Machine-learning estimates, not calculations

wurtzite GaN, interstitial Cr directly beside an interstitial Ni atom / surrogate HSE06 (remark: shallow levels aren't counted) / ε(+4/+3) − E_V: 0.07 eV
3C-SiC (space group F-43m), Se on Si's site next to interstitial Be / ML-estimated HSE06 (remark: shallow levels aren't counted) / energy of the +3/+2 transition above the valence band top: 0.86 eV
beta-Ga2O3 (space group C2/m), As_O-Ni_Ga pair / ML-estimated HSE06 (remark: shallow levels aren't counted) / 0/-1 ionization level above the VBM: 2.97 eV
HfZrO4 (space group Pc), Cd on the Hf sublattice paired with the Y-on-Hf substitution at nearest-neighbour distance, an ordered alloy / ML-predicted HSE06 (remark: shallow levels aren't counted) / +1/0 thermodynamic level (from VBM): 0.53 eV
polar orthorhombic HfO2, F replacing an O atom beside a Cd atom occupying a Hf site / surrogate HSE06 (remark: shallow levels aren't counted) / thermodynamic charge transition level (+1/0) from the valence band: 0.9 eV
diamond, Ge_C substitutional defect paired with the Sr-on-C substitution at nearest-neighbour distance / estimated HSE06 (remark: shallow levels aren't counted) / transition level above valence band (+1/0): 1.09 eV
bixbyite In2O3, Li on In's site next to interstitial Cl / ML-estimated HSE06 (remark: shallow levels aren't counted) / position of the +1/0 level above the VBM: 0.77 eV
alpha-Al2O3, complex of an extra, interstitial Cl atom and a H interstitial / ML-predicted HSE06 (remark: shallow levels aren't counted) / ε(+1/0) referenced to the valence band edge: 3.48 eV
InGaZnO4 (space group P2/m), O on In's site next to interstitial Zn, an ordered alloy / ML-predicted HSE06 (remark: shallow levels aren't counted) / thermodynamic charge transition level (+2/+1) from the valence band: 1.18 eV
α-quartz O₂Si, vanadium interstitial paired with substitutional Sn on the Si site / surrogate HSE06 (remark: shallow levels aren't counted) / (-1/-2) double acceptor level above the valence band: 7.74 eV
h-BN (space group P63/mmc), nearest-neighbor pair of Sn in place of one B atom and Fe in place of one B atom / ML-HSE06 (remark: shallow levels aren't counted) / -1/-2 level, VBM-referenced: 4.3 eV
rutile SnO2, P occupying one O site directly beside one Y atom in place of a host Sn atom / ML-estimated HSE06 (remark: shallow levels aren't counted) / location of ε(+4/+2) above the valence band edge: 1.61 eV